# Machine-learning estimates for known or invented materials (not first-principles results)

ML-r²SCAN, of the electrons alone, at long wavelengths predicts that C<sub>11</sub>H<sub>14</sub>ClNO<sub>3</sub>S (#2) has a n of 1.640. ML-r²SCAN+U and HSE06 gives CaCrCuF<sub>6</sub> (#44) a n of 1.599. ML-r2SCAN gives Ag<sub>2</sub>In<sub>2</sub>Se<sub>6</sub>Si (#9) a n of 2.69. ML-HSE06 gives Ca4CdS5 (C2) a n of 2.20.